## Zn<sub>4</sub>CdMg<sub>3</sub>Si<sub>6</sub>As<sub>12</sub>S<sub>2</sub> (space group P1, No. 1)
ML-DFT (r2SCAN) results
remark: without LO-TO splitting
highest phonon wavenumber at q = 0 (without LO–TO splitting): 430 cm-1

## ordered MgSe<sub>0.75</sub>S<sub>0.25</sub>(221) (space group Cmmm, No. 65), from the bulk band edges
ML-hybrid DFT (HSE06) results
VBM depth below vacuum: 5.61 eV

## Ca2MgO3 (space group P-3m1), C on O's site
ML-hybrid DFT (HSE06) results
remark: further charges may be stable
charge-state transition level (+/0) referenced to the VBM: 2.29 eV

## Cu(001) on CaF2(110) (fluorite structure)
ML-r2SCAN+rVV10 results
remark: this method failed a lab check
ideal work of separation (W<sub>sep</sub>): 0.53 J/m²

## LiSc<sub>5</sub>Zr<sub>2</sub>As<sub>8</sub>O<sub>32</sub>(112) (space group I-42m, No. 121)
ML-DFT (r2SCAN) results
specific surface energy: 1.02 J/m²

## amorphous As34Ta33Al33 oxide
an ML model of a learned potential results
mass density: 4.61 g/cc

## TiC (001)–Ag (111) interface
ML-r2SCAN+rVV10 results
remark: this method failed a lab check
ideal work of separation (W<sub>sep</sub>): 1.65 J/m²

## HfSrTlSbO<sub>6</sub> (space group F-43m, No. 216)
ML-DFT (r2SCAN) results
modulus of rigidity: 104 GPa